Machine-learning estimates, not calculations

Within ML-estimated r2SCAN+rVV10, Pm-3m FeCo(110) on Pnma SrZrO3(010) (remark: this method failed a lab check: work of separation) is found to have an ideal work of separation of 1.51 J/m2.
Within ML-estimated r2SCAN+rVV10, Ag(111) on LiYF4(112) (scheelite structure) (remark: this method failed a lab check: a work of adhesion's change between two substrates) is found to have an ideal work of separation of 0.37 J/m2.
cubic ScNiBi (110) covered by cubic Laves phase YPt2 (110) was studied in ML-estimated r2SCAN+rVV10 (remark: this method failed a lab check: work of separation), where its ideal work of separation equals 2.61 J/m2.
tetragonal CuAl2 (110) covered by CsCl-type LiTl (110) was studied in ML-estimated r2SCAN+rVV10, where its ideal work of separation equals 1.43 J/m2.
orthorhombic NiSi (111) covered by hexagonal Hf (10-11) was studied in ML-estimated r2SCAN+rVV10, where its ideal work of separation equals 5.08 J/m2.
Within ML-estimated r2SCAN+rVV10, hexagonal Mo2GaC (0001) covered by hexagonal TiB2 (10-11) is found to have an ideal work of separation of 4.95 J/m2.
Within ML-estimated r2SCAN+rVV10, cubic TaIr3 (100) covered by α-Pt2Si (100) is found to have an ideal work of separation of 4.61 J/m2.
Within ML-estimated r2SCAN+rVV10, Sr(111) on WSi-ended W5Si3(110) (W5Si3 structure) (remark: this method has passed no lab check, and failed one on pairs that react) is found to have an ideal work of separation of 2.06 J/m2.